ML-HSE06 gives Mg1 O4 Ru1 [P2/c, no. 13] a predicted band gap of 1.26 eV.